* Mn2ZnAl in P4/mmm: ML-r2SCAN ΔH$_{f}$ -0.20 eV per atom